Estimates from a network trained on simulations for real and hypothetical materials (not first-principles results):

Calculations on Pd(HfO3)2 (P21/c) with ML-DD-r2SCANH with spin-orbit coupling yield an estimated band gap of 3.1 eV.
With ML-r2SCAN+rVV10, we obtain for Ag(001) on B-ended HfB2(0001) (aluminium diboride structure) (remark: this method failed a lab check) a work of interfacial separation per unit area of 2.9 J/m².
With ML-r2SCAN, we obtain for a Ti₃Cu₄/N-terminated diamond(110) Schottky contact an interface energy E_int of 3.9 J/m².
With ML-r2SCAN, we obtain for the InLa/a-Al₂O₃ interface, interfacial oxygen 4.5 nm⁻² (remark: a learned potential made the glass) an unrelaxed Wad of 2.8 J/m².
With ML-r2SCAN, we obtain for K₃ReBrF₆ (P2₁/c) a mh of 38 m₀.
With ML-r2SCAN, we obtain for KAlWO5 (P-3c1) (at 300 K) a lattice thermal conductivity without isotope scattering of 3.1 W/mK.
Calculations on InGaSb (25% In)/GaAsSb (81.25% Sb) on In₀.₁₂₅Ga₀.₈₇₅Sb(001) with ML-HSE06+SOC (remark: this method failed a lab check) yield a conduction band step from In₀.₂₅Ga₀.₇₅Sb to GaAs₀.₁₈₇₅Sb₀.₈₁₂₅ of -0.1 eV.
Calculations on Ni₂Ag₃Ge(100) surface (Fd3̄m) with an ML model of the study of adsorption in HSE06+D4 (starting from r2SCAN's structures) yield an E_ads of COOH (HSE06+D4) of -1.3 eV.
Calculations on Al(111) on ZnTiO3(0001) (ilmenite structure) with ML-r2SCAN+rVV10 (remark: this method failed a lab check) yield a work of interfacial separation per unit area of 1.2 J/m².
Calculations on the CaS(100)/BaTe₃(001) heterojunction with ML-r2SCAN+rVV10 with HSE06 band edges yield a valence band step from BaTe₃ to CaS of 0.6 eV.
With ML-r2SCAN, we obtain for ordered Ge₀.₇₅Si₀.₂₅S₂ (Imm2) (temperature: 300) a mean κ_lat at 300 K with no phonon–isotope scattering (r2SCAN phonon BTE) of 10 W/mK.
With ML-r2SCAN+rVV10, we obtain for Fd-3m ZnRh2O4(111) on Fm-3m RbBr(100) (remark: this method failed a lab check) an interface separation energy of 1.0 J/m².
Calculations on Ba at the K position in cubic caesium potassium antimonide with ML-r2SCAN+rVV10 with HSE06 band edges (remark: further charges may be stable) yield a (0/+1) defect level above the top of the valence band of 1.8 eV.
With ML-HSE06, we obtain for Ni at the Mg position in Mg₃SeS₂ (Fdd2) (remark: further charges may be stable) a (0/+1) defect level above the top of the valence band of 0.4 eV.
Calculations on Mn₂Zn₄AlSn(011̄2) surface (R3̄m) with ML-r2SCAN yield an E_vac − EF of 4.3 eV.
Calculations on VMnCoPt(100) surface (Pmmm) with ML-r2SCAN yield a γ_surf of 2.2 J/m².
With ML-r2SCAN+rVV10 with HSE06 band edges, we obtain for Ti on the Rb site in Rb₂TiTe₅ (I4/mcm) (defect formation energy minimized over growth conditions) (remark: further charges may be stable) a defect formation energy at mid-gap of 2.2 eV.
With ML-r2SCAN, we obtain for amorphous As61Al31Y8 oxynitride with 16% N (remark: a learned potential made the glass) an estimated band gap including tail states of 3.0 eV.
Calculations on a CuAu(001) contact on K₂HgO₂(001) with ML-r2SCAN+rVV10 with HSE06 band edges (remark: this method failed a lab check) yield a Schottky barrier to the conduction band of 1.7 eV.
With an ML model of the study of adsorption in HSE06 (starting from r2SCAN's structures), we obtain for the (010) surface of Ba2RhIrO6 (P21/c) a DFT-HSE06 adsorption energy of atomic oxygen of 1.7 eV.
Calculations on a single Ga ↔ Zr site swap in Zr₂Ga (I4/mmm) (charge: 0) with ML-r2SCAN yield a defect formation energy E_form of a closely spaced antisite pair of 1.7 eV.
Calculations on TlPd₂TiO₅ (P2₁/c) with ML-HSE06 yield a high-frequency relative permittivity of 7.0.
Calculations on the crystalline MoC/a-ZrO₂ interface, interfacial oxygen 2 nm⁻² with ML-r2SCAN (remark: a learned potential made the glass; this method failed a lab check) yield an effective workfunction Φ_eff of 4.1 eV.
With ML-r2SCAN+rVV10, we obtain for LuMg₄(011̄1) surface (P3̄) an E_vac − EF of 3.7 eV.
With ML-r2SCAN, we obtain for YNi₂Sn₃ (P4/m) a ħω_p of 3.5 eV.
Calculations on Bi on Hf's site in HfMo2O8 (C2/c) with ML-r2SCAN with HSE06 band edges (remark: further charges may be stable) yield a (-1/0) defect level above the top of the valence band of 1.5 eV.
With ML-r2SCAN+rVV10, we obtain for HoMo₆Se₈(0001) surface (R3̄) an E_vac − EF of 4.5 eV.
Calculations on Cd₄BeS₅ (I4̄) with ML-r2SCAN+rVV10 yield a modulus of rigidity (G) of 22 GPa.
With ML-r2SCAN, we obtain for Ruddlesden–Popper Sr₃Ir₂O₇ (I4/mmm) a ħω_p of 2.8 eV.
Calculations on amorphous Al84La10Ge6 oxide with ML-r2SCAN+rVV10 (remark: a learned potential made the glass) yield a Young's modulus of 137 GPa.
Calculations on Y2Ca2O5 (Pnnm) with ML-r2SCAN+U yield an estimated band gap of 4.0 eV.
With ML-r2SCAN+rVV10, we obtain for Ag₃Sn(001)/tetragonal BaTiO₃(110) (remark: this method failed a lab check) an interface separation energy of 0.8 J/m².